ML estimates for materials that may not exist (not calculations)

formula  symmetry  system  functional  remark  result
FeSbS  P21/c  nitrogen-for-sulfur substitution  ML-r2SCAN with HSE06 band edges  further charges may be stable  acceptor level (-/0) above E_v 0.9 eV
Mn-Rh-Ga compound MnRh3Ga  C2/c  (102) slab  ML-r2SCAN  -  WF 4.6 eV
molybdenum containing dissolved carbon at 550 kelvin  -  -  ML-r2SCAN  -  GB segregation free energy -2.3 eV
amorphous TiO2-La2O3-SrO (17 mol% La2O3 and 15.2 mol% SrO, balance TiO2)  -  -  ML-r2SCAN  a learned potential made the glass  total dielectric constant (electronic + ionic) 23
Ca2ZrTiO6  P21/c  at 300 K  ML-r2SCAN  -  monoisotopic lattice thermal conductivity 4 W/(m K)
CsScSeS(10-14) surface  R3m  from the bulk band edges  ML-HSE06  -  ionization potential (IP) 4.5 eV
MnCo2Si2  P-3m1  (10-12) surface  ML-RPBE  -  adsorption energy of atomic hydrogen at the GGA-RPBE level -0.5 eV
cubic V3Sn (100) on cuprite Cu2O (110), fit 2  -  -  ML-r2SCAN+rVV10  this method failed a lab check  W_sep 3.6 J/m2
ZnGa2O4 (zinc gallium oxide)  Imma  chlorine-for-oxygen substitution, Δμ at the growth limit of lowest defect ΔH_f  ML-r2SCAN with HSE06 band edges  further charges may be stable  formation energy for E_F in the middle of the band gap 1.0 eV
TaCrGe (tantalum chromium germanide)  Pnma  -  ML-r2SCAN  -  incompressibility 159 GPa
tungsten containing dissolved sulfur at 650 kelvin  -  -  ML-r2SCAN  -  GB segregation free energy -2.9 eV
film of BeHf on a-SiO2  -  -  ML-r2SCAN  a learned potential made the glass  unrelaxed interfacial separation energy per unit area 3.1 J/m2
La3PS4  I-42m  -  ML-HSE06+D3  -  E_form -2.1 eV per atom
BeTe (001)/Gd3Si5 interface  -  -  ML-r2SCAN with HSE06 band edges  this method failed a lab check; 4f levels left out  electron injection barrier 1.6 eV
MgCrSiW2O9  C2/c  -  ML-r2SCAN+U  -  effective mass of holes 7 m0
amorphous Si0.6Zr0.4O2 on SiGe  -  -  ML-r2SCAN with hybrid band edges  a learned potential made the glass; this method failed a lab check  electron tunneling barrier 2.5 eV
Ba2Ge3O8  P21/c  (011) surface, from the bulk band edges  ML-r2SCAN  -  ionization potential (IP) 5.6 eV
amorphous Nb2O5-doped ZrO2 (19 mol% Nb2O5)  -  -  ML-r2SCAN+rVV10  a learned potential made the glass  formation energy E_f -3.4 eV per atom
Mo4SiW4  I4/mmm  -  ML-r2SCAN  -  incompressibility 287 GPa
HfOsB (hafnium osmium boride)  Pmma  (311) slab  ML-PBEsol  -  E_surf 3.1 J/m2
GeSe  I4/m  -  ML-r2SCAN+rVV10  -  effective mass of electrons 0.4 m0
CsErSe2  P63/mmc  Cs migration by the interstitial mechanism, charge: 1, path: the easiest  ML-r2SCAN+rVV10 on a learned potential's paths  -  migration energy 0.2 eV
PbSn2S5  Pnma  -  ML-r2SCAN+rVV10  -  estimated band gap 0.9 eV
1L-MoS2/a-Al0.7Sc0.3O1.29N0.14 interface  -  -  ML-r2SCAN with hybrid band edges  a learned potential made the glass; this method failed a lab check  electron tunneling barrier 2.4 eV